Output of a DFT surrogate (not first-principles results)

When FeInP2 in I-42d, No. 122 is calculated with ML-r²SCAN, the mean linear CTE at 300 K is 5.1 ppm/K.